# Estimates from a network trained on simulations for possibly hypothetical materials (not calculations)

Task: estimate the ML-HSE06 result for BeCoB12H24C12 [P1, #1].
Answer: αe 40.4 Å³ per formula unit

Task: estimate the ML-HSE06 result for In2CdTeSe [P3m1, #156].
Answer: estimated Eg (with SOC) 0.56 eV

Task: estimate the ML-r²SCAN+rVV10 result for C6H16ClN [P31c].
Answer: conduction-band effective mass parallel to the ab plane 0.86 m_0

Q: What does ML-r²SCAN give for Li5IO6 [R-3c, #167]?
A: The hole mass parallel to the c-axis is 4.3 m_0.

Task: estimate the ML-r²SCAN with HSE06 band edges result for LaGa2 on AlSb(001) (remark: this method failed a lab check).
Answer: φBp 0.85 eV

Task: estimate the ML-r²SCAN shifted to the HSE06 gap result for BiMg2HfO6 [R3].
Answer: birefringence (λ = 589 nm) 0.217

Q: What does ML-r²SCAN give for V2Pd5Au [Pbam, #55]?
A: The absorptive part of the interband relative permittivity at 2 eV is 31.8.

Q: What does ML-r²SCAN+rVV10 give for Nb4Pd3Sb16 [C2/m, #12]?
A: The energy of the lowest plasmon mode is 17.4 eV.

Q: What does ML-r²SCAN give for Zr6Si2Sn2GeB [Pccm, #49]?
A: The absorptive part of the interband relative permittivity at 0.5 eV is 46.

Task: estimate the ML-r²SCAN+rVV10 result for amorphous Zr43La41Hf16 oxide (remark: a learned potential made the glass).
Answer: mean bond length ⟨d⟩ 2.286 Å

Task: estimate the ML-r²SCAN result for Mn9In2Ga7Ni18 [C2/m].
Answer: rms Fermi velocity ⟨v_F²⟩^(1/2) 5.39 ×10⁵ m/s

Task: estimate the ML-r²SCAN result for Dy2InAu2 [I-43m, #217].
Answer: density of states at the Fermi level 0.61 per eV per atom

Q: What does ML-r²SCAN give for La3TaAg3 [Cmcm, #63]?
A: The lowest free-carrier plasma energy is 1.96 eV.

Task: estimate the ML-r²SCAN result for W2N [P63/mmc].
Answer: net spin moment 0.000 Bohr magnetons per atom

Q: What does ML-r²SCAN+rVV10 give for C10H16SrN2O4S4 [P-1, #2]?
A: The inverse volume compressibility is 17 GPa.

Q: What does ML-r²SCAN give for ScHfAlS [Immm]?
A: The DOS at the Fermi level is 0.350 per eV per atom.

Q: What does ML-r²SCAN+rVV10 and HSE06 give for RbGdSiSe4 [P212121]?
A: The longitudinal e_max is 0.04 C m⁻².

Task: estimate the ML-r²SCAN result for Ti3Pt2Si3 [P1, #1].
Answer: average acoustic velocity 3.55 km/s

Task: estimate the ML-r²SCAN+U result for RaYbAl4O7 [P21, #4].
Answer: estimated volume deformation potential of the minimum direct band gap -2.51 eV

Task: estimate the ML-r²SCAN with spin–orbit coupling result for CuScO3 [C2/m, #12].
Answer: α (VB spin splitting) 0.0000 eV Å

Task: estimate the ML-r²SCAN shifted to the HSE06 gap result for CsFeSe2 [C2/c].
Answer: ideal solar cell efficiency for a 0.5 μm thick absorber with direct absorption only 12.4 %

Q: What does ML-r²SCAN give for TlVO3Te [P-1, #2] (at a temperature of 300 K)?
A: The thermal-conductivity-weighted median phonon lifetime is 2.57 ps.

Task: estimate the ML-r²SCAN result for Pb2Au2US5 [Pbcm, #57].
Answer: saturation magnetization 0.082 T

Q: What does ML-HSE06 give for MgBe3Se4 [I4mm, #107]?
A: The optical birefringence is 0.012.

Task: estimate the ML-r²SCAN+rVV10 result for SrVOS2 [Cmmm, #65].
Answer: magnitude of the spin polarization at the Fermi level 84.1 %

Q: What does ML-r²SCAN give for La2Co2Si2N [C2/m]?
A: The transport spin polarisation is 22 %.

Q: What does ML-r²SCAN give for La6Al3Zn5Ga2Pt4 [Cm]?
A: The ρλ is 25.4 ×10⁻¹⁶ Ω m².

Task: estimate the ML-r²SCAN result for CaGaAg4 [R3, #146].
Answer: solar energy absorption of an opaque layer 27.6 %

Task: estimate the ML-r²SCAN result for BaY3InSn7 [Fmm2, #42].
Answer: atomic volume 28.3 Å³ per atom

Q: What does ML-r²SCAN give for monoclinic Gd2MoO6?
A: The P-wave velocity VP is 5.21 km/s.

Q: What does ML-r²SCAN give for Ta3RhIrGa3 [C2/m, #12]?
A: The bandwidth of hyperbolic dispersion is 0.000 eV.

Q: What does ML-r²SCAN give for Li2CaRuSi [P-31m, #162]?
A: The inverse volume compressibility is 37 GPa.